YThAsO2 in No. 12, diffusion of interstitial As, ion charge: 2, path: the easiest | ML-r2SCAN on a learned potential's paths | migration barrier: 0.65 eV